Machine-learning estimates for possibly hypothetical materials (not simulated directly).

With ML-r2SCAN, we obtain for LaPtAuAl5 in Imm2 an incompressibility of 105 GPa.

With ML-r2SCAN+rVV10 with HSE06 band edges, we obtain for monolayer PdS2/PtTe (remark: this method failed a lab check) an n-SBH of 0.83 eV.